## GaTa–a-Al₂O₃ interface
ML-r2SCAN results
remark: a learned potential made the glass; this method failed a lab check
eWF: 4.14 eV

## copper aluminum selenide (CuAl₂Se₄) (C2/m, no. 12)
ML-r2SCAN+rVV10 results
free-carrier plasma frequency: 2.24 eV